Estimates, from a fitted model

For each compound: ML-estimated elastic stiffness constant C11 [GPa]; ML-estimated highest zone-center phonon frequency [cm⁻¹]
Ni5Ca is 190 318